# Learned estimates of DFT results for known or invented materials

Task: estimate the ML-r2SCAN+rVV10 result for the (0001) surface of CsYSe2 (R-3m).
Answer: surface energy 0.5 J/m2

Task: estimate the ML-r2SCAN result for the (10-11) Rb2Na2Se surface (No. 166).
Answer: surface energy 0.1 J/m2

Task: estimate the ML-r2SCAN result for the (210) Be4SeTe3 surface (No. 31).
Answer: surface energy 0.4 J/m2

Task: estimate the ML-r2SCAN result for the (110) HoNiBi surface (No. 216).
Answer: surface energy 1.2 J/m2

Q: What does ML-r2SCAN give for the (321) Co3Ni surface (No. 223)?
A: The surface energy is 2.5 J/m2.

Task: estimate the ML-r2SCAN result for the (01-15) surface of NaKCl2 (R-3m).
Answer: surface energy 0.2 J/m2

Q: What does ML-r2SCAN give for the (001) Nb10Hf14InSn7F2 surface (No. 65)?
A: The surface energy is 1.5 J/m2.

Task: estimate the ML-r2SCAN result for the (10-10) surface of Zr3PdBe5 (P-62m).
Answer: surface energy 2.1 J/m2